These calculated values have been blurred a little, so none is exact.

Question: For a carbon–hydrogen defect pair (C_{O}–H_{i}) in ferroelectric orthorhombic HfO2 (remark: C_O–H_i(+5) may not be converged), what is the metastable transition level below conduction band (+6/+5) in approximate DFT-HSE06? Answer: about 5.0 eV.
In the approximate DFT-HSE06 description of an aluminum–nitrogen defect pair (Al_{La}–N_{O}) in A-La2O3, the metastable transition level below conduction band (+4/+3) is about 2.90 eV.
If approximate DFT-HSE06 is used for a chlorine–oxygen defect pair (Cl_{O}–O_{i}) in m-O2Zr (remark: Cl_O–O_i(0) has rearranged away from the named sites), the resulting metastable transition level below conduction band (+1/0) is 3.13 eV.
If you need the metastable transition level below conduction band (-1/-2) for a magnesium–silicon defect pair (Mg_{Al}–Si_{Al}) in theta-Al2O3, approximate DFT-HSE06 gives -0.2 eV.
With exchange and correlation described by approximate DFT-HSE06, the metastable transition level below conduction band (-2/-3) for a fluorine–vacancy defect pair (F_{O}–V_{O}) in o-HfO2 (Pca21, #29) is 0.25 eV.
Within approximate DFT-HSE06, the metastable transition level below conduction band (0/-1) for a carbon–phosphorus defect pair (C_{Si}–P_{Si}) in 4H-CSi (P63mc, #186) comes to -0.05 eV.
